Surrogate-model predictions

formula; functional; W_sep [J m⁻²]
TiRu(110) (Pm-3m)/TiC(100) (Fm-3m) junction; estimated r2SCAN+rVV10; 3.6